Estimates, from a fitted model

# ML-estimated band gap energy [eV]; ML-estimated bulk modulus [gigapascals]; ML-estimated thermal conductivity [W/mK]
gallium(III) hydride 5.7, 8.8, 6.0
FeGa2S 0.44, 86, 2.44
NaCdP (F-43m) 1.1, 47.5, 2.83
SiTe4Ti (Cmc21, orthorhombic) 0.49, 26.3, 1.14
Al2Cs2Bi2S3Cl8 2.7, 15.8, 0.406
KSrSm2Nb3O12 3.8, 110, 1.12
K3NdAs0.04P1.96S8 3.1, 20.9, 0.82
Cd0.04Ga0.96Sb0.8Te0.2 0.8, 55, 6.5
KGeLiS3 (P21/c, monoclinic) 3.1, 23.5, 1.37
AgRh0.94Co0.06S2 1.0, 88, 1.88
Fe2CoMoO6 1.4, 124, 2.86
C2ClO 2.9, 8.4, 3.55
Cr0.0091Ir0.9009Se2 0.73, 119, 4.88
Dy6Mg(SiO7)2 6.1, 148, 2.09
MgBi4S7 (P-3m1, trigonal) 0.9, 47.7, 0.89
Cs0.85Rb0.15GaSe3 2.1, 16.4, 0.56